Machine-learning estimates, not calculations

ML-estimated HSE06 gives a complex of a P atom occupying an O site and a F interstitial in m-ZrO2 (remark: shallow levels aren't counted) a ε(0/-2) − E_V of 3.22 eV.

ML-HSE06 predicts that the Sc_Ga-Cr_i complex in wurtzite GaN (remark: shallow levels aren't counted) has a transition level above valence band (+3/+2) of 0.56 eV.

ML-HSE06 gives a defect pair of the vanadium interstitial and fluorine at the nitrogen position in c-boron nitride (remark: shallow levels aren't counted) a transition level above valence band (+4/+3) of 1.62 eV.

surrogate HSE06 predicts that a nearest-neighbor pair of interstitial fluorine and carbon in place of one titanium atom in anatase TiO2 (remark: shallow levels aren't counted) has a transition level above valence band (+1/0) of 0.93 eV.

ML-estimated HSE06 gives interstitial Be and a vacant Al site on neighbouring sites in theta-Al2O3 (remark: shallow levels aren't counted) a ε(0/-1) above the valence band maximum of 2.06 eV.

ML-predicted HSE06 gives Sb on C's site next to Te on C's site in 4H-SiC [P63mc] (remark: shallow levels aren't counted) a +3/+1 level, VBM-referenced of 1.96 eV.

ML-HSE06 predicts that a complex of C on the As site and a Fe atom occupying a Ga site in zinc-blende GaAs (remark: shallow levels aren't counted) has a -1/-2 level relative to the VBM of 0.93 eV.

ML-estimated HSE06 gives the W_Mo-Cu_i complex in bulk 2H-MoS2 (remark: shallow levels aren't counted) a transition level above valence band (0/-1) of 1.42 eV.